According to ML-r²SCAN+rVV10, a-La0.64Sc0.21B0.15O0.846N0.436 (remark: a learned potential made the glass) has a Young's modulus E of 79 GPa.

At the ML-r²SCAN+rVV10 level, amorphous 68.4TiO2·31.6B2O3 (remark: a learned potential made the glass) shows a Young's modulus E of 79 GPa.

At the ML-r²SCAN+rVV10 level, a-C60H40 (at.%, mass density 1.538 g cm⁻³) (remark: a learned potential made the glass) shows a Young's modulus E of 65 GPa.

At the ML-r²SCAN+rVV10 level, Zr metallic glass (mass density 3.044 g cm⁻³) (remark: a learned potential made the glass) shows a Young's modulus E of 113 GPa.

According to ML-r²SCAN+rVV10, a-Si22As18Te18Se42 (remark: a learned potential made the glass) has a Young's modulus E of 14 GPa.

At the ML-r²SCAN+rVV10 level, a-Sr0.4Nb0.38Al0.13La0.09O0.875N0.536 (remark: a learned potential made the glass) shows a Young's modulus E of 75 GPa.

According to ML-r²SCAN+rVV10, amorphous 61.1ZrO2·21.5Al2O3·17.4Bi2O3 (remark: a learned potential made the glass) has a Young's modulus E of 105 GPa.

At the ML-r²SCAN+rVV10 level, amorphous As56Ge8Se36 (remark: a learned potential made the glass) shows a Young's modulus E of 20 GPa.

At the ML-r²SCAN+rVV10 level, amorphous Hf70Ge19Nb11 oxide (remark: a learned potential made the glass) shows a Young's modulus E of 123 GPa.

According to ML-r²SCAN+rVV10, amorphous Mo13Se61S26 (remark: a learned potential made the glass) has a Young's modulus E of 16 GPa.

At the ML-r²SCAN+rVV10 level, amorphous 73ZnO·20GeO2·7WO3 (remark: a learned potential made the glass) shows a Young's modulus E of 81 GPa.

At the ML-r²SCAN+rVV10 level, amorphous Al oxynitride with 90% N (remark: a learned potential made the glass) shows a Young's modulus E of 234 GPa.

According to ML-r²SCAN+rVV10, amorphous Si26S53Te21 (remark: a learned potential made the glass) has a Young's modulus E of 13 GPa.

At the ML-r²SCAN+rVV10 level, amorphous W oxynitride with 11% N (remark: a learned potential made the glass) shows a Young's modulus E of 49 GPa.

According to ML-r²SCAN+rVV10, amorphous Bi70W30 oxide (remark: a learned potential made the glass) has a Young's modulus E of 42 GPa.

According to ML-r²SCAN+rVV10, amorphous Zr40Ta31Si23Nb6 oxide (remark: a learned potential made the glass) has a Young's modulus E of 94 GPa.

At the ML-r2SCAN level, Fe49Cr34Zr17 metallic glass (remark: a learned potential made the glass; the modulus is about 15% above a fully relaxed glass's) shows a Young's modulus E of 107 GPa.

According to ML-r²SCAN+rVV10, a-Sc0.82Ca0.18O1.209N0.134 (remark: a learned potential made the glass) has a Young's modulus E of 125 GPa.

According to ML-r²SCAN+rVV10, amorphous 31.2Al2O3·61.1HfO2·7.6P2O5 (remark: a learned potential made the glass) has a Young's modulus E of 134 GPa.

At the ML-r²SCAN+rVV10 level, amorphous 37.7Y2O3·55.1SiO2·7.2Al2O3 (remark: a learned potential made the glass) shows a Young's modulus E of 101 GPa.

According to ML-r²SCAN+rVV10, amorphous Na49H36Mo15 at 2.163 g/cm³ (remark: a learned potential made the glass) has a Young's modulus E of 40 GPa.

At the ML-r²SCAN+rVV10 level, amorphous Sn41In41Zn18 oxide (remark: a learned potential made the glass) shows a Young's modulus E of 115 GPa.

At the ML-r²SCAN+rVV10 level, amorphous 43.4Al2O3·45TeO2·11.6La2O3 (remark: a learned potential made the glass) shows a Young's modulus E of 86 GPa.

According to ML-r²SCAN+rVV10, amorphous Lu62Zr38 oxynitride with 31% N (remark: a learned potential made the glass) has a Young's modulus E of 127 GPa.